monoclinic Rb₂Y₂Ni₃Pt₂O₁₁ (C2/m)
functional: ML-r²SCAN+U
hole mass: 4 m_e

orthorhombic Cs₄RbCuRhI₆Br₃ (C222₁)
functional: ML-r²SCAN+rVV10
hole mass: 5 m_e

La2Ga2GeO6(OH)2 (I-42m)
functional: ML-r2SCAN
hole mass: 5 m_e

orthorhombic Ta₃O₇F (Cmmm)
functional: ML-r2SCAN
hole mass: 2.1 m_e

triclinic Cs₄Mo₅O₁₇ (P1̄)
functional: ML-r2SCAN
hole mass: 31 m_e

Ba2MgSeO6 (Fm-3m)
functional: ML-r2SCAN
hole mass: 2.4 m_e

CaSb6V4O20 (P-1)
functional: ML-r2SCAN
hole mass: 5 m_e

monoclinic Sc₁₀TaNb₉O₄₀ (C2)
functional: ML-r2SCAN
hole mass: 4 m_e

triclinic Rb₃SrMg₂F₉ (P1)
functional: ML-r2SCAN
hole mass: 14 m_e

monoclinic CsAgCaBr₄ (P2₁/m)
functional: ML-r²SCAN+rVV10
hole mass: 1.8 m_e

triclinic Cs₇In₂Ge₂I₈Cl₉ (P1̄)
functional: ML-r²SCAN+rVV10
hole mass: 2.2 m_e

MgNiZrO4 (P-1)
functional: ML-r²SCAN+U
hole mass: 5 m_e

monoclinic CaBO₂(OH) (P2₁/c)
functional: ML-r²SCAN, averaged at 300 K, over all directions
mean hole mass: 5 mₑ

tetragonal Er₂NiO₄ (I4/mmm)
functional: ML-r²SCAN+U
hole mass: 0.9 m_e

orthorhombic PbGdLiSe₃ (Cmcm)
functional: ML-r²SCAN+rVV10
hole mass: 0.8 m_e

Sr6Zn3Ga4O16 (C2/c)
functional: ML-r²SCAN+U
hole mass: 5 m_e